Machine-learning estimates, not calculations

Q: What does ML-hybrid DFT (HSE06) give for Cu on Ga's site next to Hf on Ga's site in β-Ga2O3 (C2/m)?
A: The binding energy Eb (neutral defects, positive if bound) is 3.03 eV.

Q: What does ML-estimated hybrid DFT (HSE06) give for the Al(Sn)-P(O) complex in rutile SnO2 (#136)?
A: The binding energy Eb ((Al(Sn)–P(O))^4+ from Al(Sn)^- + P(O)^5+, positive if bound) is 3.29 eV.

Q: What does surrogate hybrid DFT (HSE06) give for vacancy-assisted diffusion of substitutional arsenic on beryllium sites in wurtzite BeO (charge state +1)?
A: The migration barrier is 2.77 eV.

Q: What does estimated hybrid DFT (HSE06) give for the Zn(Al)-N(i) complex in AlN (remark: shallow levels aren't counted)?
A: The acceptor level (0/−) above Ev is 2.98 eV.

Task: estimate the ML-DFT (r2SCAN) result for vacancy-assisted diffusion of substitutional potassium on boron sites in zinc-blende BAs (charge state -3).
Answer: migration barrier 3.56 eV

Task: estimate the estimated hybrid DFT (HSE06) result for the La(C)-Te(Si) complex in 4H-SiC.
Answer: binding energy Eb (Fermi level at the conduction band minimum, positive if bound) 1 eV

Task: estimate the ML-estimated hybrid DFT (HSE06) result for the V(Ga)-Cl(i) complex in GaN (remark: shallow levels aren't counted).
Answer: acceptor level (0/−) above Ev 1.45 eV

Q: What does ML-estimated hybrid DFT (HSE06) give for the Ga(Al)-La(Al) complex in corundum (Al2O3)?
A: The binding energy Eb ((Ga(Al)–La(Al))^+ from Ga(Al)^0 + La(Al)^+, positive if bound) is 0.19 eV.

Task: estimate the estimated hybrid DFT (HSE06) result for Cl on S's site next to interstitial Cr in 2H-MoS2 (P63/mmc) (remark: shallow levels aren't counted).
Answer: donor level (+/0) above Ev 1.23 eV

Q: What does surrogate hybrid DFT (HSE06) give for the Na(Zn)-O(i) complex in zinc-blende ZnS (#216)?
A: The binding energy Eb (Fermi level at the valence band maximum, positive if bound) is 1.06 eV.

Q: What does ML-hybrid DFT (HSE06) give for the Ca(Hf)-Mn(i) complex in monoclinic HfO2 (remark: shallow levels aren't counted)?
A: The double acceptor level (−/2−) above Ev is 4 eV.

Task: estimate the ML-estimated hybrid DFT (HSE06) result for Pd on Si's site next to interstitial Na in diamond cubic Si (Fd-3m) (remark: shallow levels aren't counted).
Answer: acceptor level (0/−) below Ec 0.2 eV

Task: estimate the ML-estimated hybrid DFT (HSE06) result for the Ca(Si)-S(O) complex in α-quartz SiO2 (remark: shallow levels aren't counted).
Answer: double donor level (2+/+) above Ev 1.81 eV

Task: estimate the estimated hybrid DFT (HSE06) result for the Sc(Ga)-Y(Ga) complex in GaSb.
Answer: binding energy Eb (neutral defects, positive if bound) -0.01 eV

Task: estimate the estimated hybrid DFT (HSE06) result for the As(Zn)-V(Ga) complex in monoclinic ZnGaInO4 (#10) (alloy in an ordered configuration).
Answer: binding energy Eb (neutral defects, positive if bound) 4.97 eV

Task: estimate the ML-DFT (r2SCAN) result for silver hopping between interstitial positions in diamond-cubic C (charge state 0).
Answer: migration barrier 0.7 eV